Surrogate-model predictions

[estimated r²SCAN+rVV10] hexagonal Mg (0001)/cubic CoAl (110): work of separation = 2.33 J/m^2
[estimated r²SCAN+rVV10] cubic RuSi (100)/orthorhombic Ba2ZnAs2 (010): work of separation = 1.81 J/m^2
[estimated r²SCAN+rVV10] cubic Ge (111)/orthorhombic Al2TiO5 (010): work of separation = 1.16 J/m^2
[estimated r²SCAN+rVV10] rhombohedral Bi (0001)/rhombohedral Sr2NI (0001) (remark: this method failed a lab check: work of separation): work of separation = 0.2 J/m^2
[estimated r²SCAN+rVV10] cubic NaCl (100)/tetragonal ZnP2 (001): work of separation = 0.27 J/m^2
[estimated r²SCAN+rVV10] Pm-3m BaSnO3(110) on P4/nmm AgLaOS(102): work of separation = 1.35 J/m^2
[estimated r²SCAN+rVV10] tetragonal HfH2 (112)/face-centered cubic Pt (110): work of separation = 4.4 J/m^2
[estimated r²SCAN+rVV10] oP10-CrB4 (100)/monoclinic NdS2 (010) (remark: this method failed a lab check: work of separation): work of separation = 2.56 J/m^2
[estimated r²SCAN+rVV10] hexagonal C (0001)/rhombohedral CaCO3 (0001) (remark: this method failed a lab check: work of separation): work of separation = 0.26 J/m^2
[estimated r²SCAN+rVV10] hexagonal AlB2 (0001)/trigonal MgO2H2 (0001) (remark: this method failed a lab check: work of separation): work of separation = 0.46 J/m^2
[estimated r²SCAN+rVV10] P213 FeSi(110) on F-43m CuCl(110): work of separation = 1.34 J/m^2
[estimated r²SCAN+rVV10] cubic Ni3Ge (111)/α-Th (100): work of separation = 3.32 J/m^2
[estimated r²SCAN+rVV10] marcasite-type OsSb2 (010)/trigonal CaI2 (0001): work of separation = 0.2 J/m^2
[estimated r²SCAN+rVV10] cubic LaH2 (111)/tetragonal CdAs2 (100) (remark: this method failed a lab check: work of separation): work of separation = 1.44 J/m^2
[estimated r²SCAN+rVV10] P6/mmm HfB2(11-20) on Fm-3m Rh(100): work of separation = 5.4 J/m^2
[estimated r²SCAN+rVV10] tetragonal YSi2 (101)/tetragonal TaP (101): work of separation = 2.72 J/m^2